Surrogate-model predictions

zinc blende gallium monoarsenide, chromium interstitial migration, doubly positive by ML-estimated DFT-r2SCAN -> migration barrier 0.7 eV
zinc blende aluminium arsenide, vacancy-assisted diffusion of substitutional carbon on arsenic sites, doubly negative by ML-predicted DFT-r2SCAN -> migration barrier 2.94 eV
wurtzite beryllium monoxide, palladium interstitial migration, doubly positive by estimated DFT-HSE06 -> migration barrier 1.56 eV
WC-type tantalum(III) nitride, vacancy-assisted diffusion of substitutional titanium on nitrogen sites by estimated DFT-r2SCAN -> migration barrier 4.96 eV
zinc blende gallium(III) antimonide, gold interstitial migration, singly positive by estimated DFT-r2SCAN -> migration barrier 0.34 eV
Ga2O3 [C2/m], C migration by the interstitial mechanism, β-phase, charge +2 by ML-predicted DFT-HSE06 -> migration barrier 1.42 eV
wurtzite zinc monoxide, cobalt interstitial migration, singly positive by estimated DFT-HSE06 -> migration barrier 0.77 eV
4H-carborundum, vacancy-assisted diffusion of substitutional niobium on silicon sites, singly positive by ML-predicted DFT-HSE06 -> migration barrier 6.12 eV
bixbyite yttrium sesquioxide, vacancy-assisted diffusion of substitutional manganese on yttrium sites, triply negative by estimated DFT-HSE06 -> migration barrier 2.35 eV
TiSi2 [Fddd], F migration by the interstitial mechanism, C54 by ML-DFT-r2SCAN -> migration barrier 0.81 eV
rhombohedral lithium metatantalate, iron interstitial migration, triply positive by ML-predicted DFT-HSE06 -> migration barrier 2.19 eV
zinc blende gallium monophosphide, vacancy-assisted diffusion of substitutional bromine on phosphorus sites, singly negative by estimated DFT-r2SCAN -> migration barrier 2.95 eV